Machine-learning estimates, not calculations

Task: estimate the estimated HSE06 result for the Si_{O}-C_{Be} associate in wurtzite beryllium oxide (remark: shallow levels aren't counted).
Answer: (0/+1) charge transition level below the CBM 5.86 eV

Task: estimate the ML-estimated HSE06 result for the Liᵢ-Sn_{In} associate in zinc-blende indium phosphide (remark: shallow levels aren't counted).
Answer: (0/+2) charge transition level below the CBM 0.03 eV

Q: What does ML-predicted HSE06 give for Lu on Hf's site next to Zr on Hf's site in HfO2 (space group Pca21) (remark: shallow levels aren't counted)?
A: The (−1/0) charge transition level below the CBM is 5.52 eV.